Estimates, from a fitted model

Columns: ML-estimated band gap [eV]; ML-estimated Debye temperature [K]
Ru3IO4F3: 0.78, 310
BaBiFS2: 1.16, 210
LiTe3TmZn: 1.49, 188
MnCO2.94S0.06: 4.97, 511
CuMnS4Sn: 0.91, 286
In2Pb2S5: 1.57, 206
Li7Ta0.03Sb0.97O6: 5.27, 657
GaInLi2Se4: 2.81, 243
GaNiO2: 1.94, 502
CCl2Cu2N2: 3.23, 212
Ba6SmHf2NbO14: 4.08, 371
AgCFO3Sr: 4.23, 282
B0.95N0.05: 1.69, 1295
In1.61Ga0.39CuS3.5: 1.57, 272
Cd2CuGaSe4: 1.37, 216
AuNaS3Sn: 2.23, 162
C2O2NBr0.84Cl0.16: 4.26, 188
BLa3O9Te: 4.03, 374
AlCuO4: 1.77, 552
Cd0.35Ca0.65O: 4.05, 490
BaF11Hf2Na: 8.81, 260
MgO8Pr4S5Ti: 2.20, 373
Cu0.8Ag1.2HgSnS4: 1.00, 208
Tl4Zr3Se14: 1.10, 167